Estimates for ideal, clean interfaces

{"compound": "P6/mmm ZrB2(0001) on Pm-3m ScPd3(111)", "method": "ML-estimated r2SCAN+rVV10", "work of separation [J/m²]": 4.5}
{"compound": "Pm-3m KMgH3(110) grown on Pnma PrScO3(100)", "method": "ML-estimated r2SCAN+rVV10", "work of separation [J/m²]": 1.9}
{"compound": "film of La(001) on rock salt-structured CaO(110)", "method": "ML-estimated r2SCAN+rVV10", "remark": "this method failed a lab check: a work of adhesion's change between two substrates", "work of separation [J/m²]": 1.6}
{"compound": "Sn(100) on OsO2(101) (rutile structure)", "method": "ML-estimated r2SCAN+rVV10", "remark": "this method has passed no lab check, and failed one on pairs that react", "work of separation [J/m²]": 1.3}